These notes report only estimates from a machine-learned model of what the named methods would give, not calculations or measurements. Some random noise has been added.

For the segregation energy (final minus initial energy as the dopant leaves the semiconductor interior for the best interface site) of one Ga atom in place of a host Si atom where Ru meets Si (111) (remark: an idealized interface), ML-estimated DFT-r2SCAN yields -0.7 eV.
System: an interface holding 0.58 ML of F between CuZn (110) and Mo$_{2}$C (111) (remark: not checked against measurements); functional: ML-estimated DFT-r2SCAN; interfacial work of separation (both surfaces relaxed, impurity retained by the one that binds it more strongly): about 0.6 J m⁻².
Note on substitutional Cl neighboring substitutional Pd in diamond-cubic Ge: complex binding energy (isolated defects minus complex) for neutral defects with ML-estimated DFT-HSE06 is 2.12 eV.
Using ML-estimated DFT-HSE06, we find that the E_bind (energy cost of separating the pair) for neutral defects for the (Oᵢ–Ni_W) defect complex in 2H-WSe₂ is 0.7 eV.
System: the Re-Sb pair (Re_Ge–Sb_Si) in zinc-blende SiGe (alloy in an ordered configuration); functional: ML-estimated DFT-HSE06; binding energy of the complex (energy released on pairing) for neutral defects: 1.2 eV.
What does ML-estimated r²SCAN+rVV10 give for the work of separation after relaxation of TiN (001) on MgO (110) with C at an areal density of 8.0 nm^-2 trapped beneath the film (remark: this method failed a lab check: a work of adhesion's change between two substrates)? about 1.53 J m⁻².
For the Au interstitial trapped by a vacancy decorated with one In on adjacent substitutional sites in germanium (Ge) (remark: all defects neutral), the ML-estimated DFT-HSE06 interstitial trapping energy is 3.9 eV.
Evaluating the binding energy of the complex (> 0 is attractive) for neutral defects for the complex formed by the titanium interstitial and a selenium dopant on a nitrogen site in aluminium nitride with ML-estimated DFT-HSE06 gives about -0.27 eV.
The short answer is that the ML-estimated DFT-HSE06 association energy for neutral pair from neutral constituents (positive if bound) for the v_Ti-Ru_Ti associate in antiferrodistortive SrTiO3 is 0.9 eV.
The ML-estimated DFT-HSE06 result for the binding energy for neutral pair from neutral constituents (energy cost of separating the pair) of the Cl<sub>i</sub>–As<sub>Se</sub> pair in 2H-Se<sub>2</sub>W is about 1.4 eV.
Going by ML-estimated DFT-r2SCAN, the interfacial dopant segregation energy for ZrGe on Si (111) with an extra Mo atom between lattice sites at the interface (remark: an idealized interface) should be -2.2 eV.
For the interstitial trapping energy (energy before capture minus energy after, neutral charge states throughout) of the Al3V complex in Ge after capturing C at an interstitial site, ML-estimated DFT-HSE06 yields 5.78 eV.
The pair binding energy (neutral defects, positive if bound) obtained with ML-estimated DFT-HSE06 for a Cu–Se defect pair (Cu_{i}–Se_{C}) in 4H-CSi (P6_3mc, #186) is 0.1 eV.
